Estimates, from a fitted model

For each compound: ML-estimated elastic constant c11 [gigapascals]; ML-estimated enthalpy of formation [eV/atom]; ML-estimated heat conductivity [W/mK]; ML-estimated volume per atom [Å³]
YGe12Pt4 = 158 -0.39 7.4 18.4
HoCo2B2N = 353 -0.80 21 10.4
Pb3BaTa2O9 = 171 -2.4 1.4 15.0
Ba3BeSb2O9 = 159 -2.6 2.0 14.5
Ca2.99Al0.04Fe1.96Co0.01Si3O12 = 285 -3.0 7.4 10.9
Zn2O = 119 -1.0 8 14.0
Mo3.91I0.09 = 431 0.01 100 15.8
ErInRh4 = 232 -0.53 17 16.7
DyCo2P2C = 318 -0.76 13 13.0
cubic Fe2.925Ca0.0778Sr0.0032Mg0.069Al1.9Si3O12 (space group #230) = 302 -2.8 4.4 9.6
Ni1.98V0.873Ga0.097Pt1.05 = 310 -0.27 24 12.5
La4Sb2Sn0.8Ge0.2 = 107 -1.1 0.9 32
YbI (space group Fm-3m) = 47.0 -1.5 1.2 36
P4.222C0.75N0.25 = 65 0.15 5.8 20
PbMg0.54Nb0.46O3 = 177 -2.2 1.6 13.0
MgSnPbF6 = 85 -2.8 1.1 15.1
Ti3Ge = 209 -0.48 13 16.3
KMgI3 = 28.7 -1.5 0.58 37
Fe0.48Ni0.52 = 261 -0.06 140 11.4
Mn0.2Kr0.8 = 11.9 -0.48 4.8 37
NiPt3 = 317 -0.05 61 14.1
tetragonal CoHoNi2B2 (space group #139) = 335 -0.53 27 11.2
Nb4Cu4Ge7 = 257 -0.33 13 15.2
trigonal Be2.85Fe0.15Sb2 (space group #164) = 130 -0.04 7.1 17.3